amorphous As18Si15S33Te34 | ML-r²SCAN+D3 (remark: a learned potential made the glass) | formation energy -0.19 eV atom⁻¹
rhombohedral FeAcO3 (space group R3c) | ML-HSE06, on the structure from r²SCAN+U | clamped-ion dielectric permittivity ε(∞) 5.16
monoclinic RhMnFe(PO4)3 (space group Pm) | ML-HSE06 | predicted VBM–CBM gap 1.70 eV
AlGaAs (12.5% Al)/AlGaAs (31.25% Al) interface on GaAs(001) | ML-HSE06 with spin–orbit coupling (remark: this method failed a lab check) | valence band offset of Al0.125Ga0.875As with respect to Al0.3125Ga0.6875As 0.11 eV
tetragonal Mg6PtZn (space group I4/mmm) | ML-r²SCAN | heat of formation -0.27 eV atom⁻¹
non-crystalline SiO2–Y2O3–TiO2 (85.1 mol% SiO2, 6.4 mol% Y2O3, 8.5 mol% TiO2) | ML-HSE06 (remark: a learned potential made the glass) | predicted band gap (tail states included) 5.00 eV
TaNi3 on Si(110) | ML-r²SCAN with HSE06 band edges (remark: this method failed a lab check) | n-type SBH 0.52 eV
antiferroelectric lead zirconate (011)/hexagonal molybdenum disulfide (0001) heterojunction | ML-r²SCAN+rVV10 with HSE06 band edges | valence band offset of PbZrO3 with respect to MoS2 -0.82 eV
amorphous SiAlOxNy (Si:Al = 73:27, O:N = 50:50) | ML-r²SCAN+rVV10 (remark: a learned potential made the glass) | modulus of elasticity in tension 173 GPa
orthorhombic Ca5Mn6Al4In27Ge18 (space group C222), (001) facet | ML-r²SCAN | work function φ 4.26 eV
tetragonal Zr2Si3Ni3Pd2 (space group I4mm), (110) facet | ML-RPBE | H adsorption energy (RPBE) -0.56 eV
tetragonal Ca3SnS4 (space group P4/mmm) | ML-r²SCANh | heat of formation -1.95 eV atom⁻¹
orthorhombic HgMg2Se3 (space group Imm2) | ML-HSEsol | predicted VBM–CBM gap 2.06 eV
strontium titanate/La0.5Bi0.5ScO3 interface on GdScO3(001) | an ML model of a dielectric-dependent hybrid with spin–orbit coupling (remark: this method failed a lab check) | conduction band offset of La0.5Bi0.5ScO3 with respect to SrTiO3 0.91 eV
tetragonal Pt3Ge (112) deposited on β-Co (100) | ML-r²SCAN+rVV10 (remark: this method failed a lab check) | work of separation (WoS) 3.93 J/m2
trigonal Ca4Sb2O9 (space group P-3c1), carriers: electrons | ML-HSE06 with spin-orbit coupling where it matters, over all directions | CBM effective mass 0.46 mₑ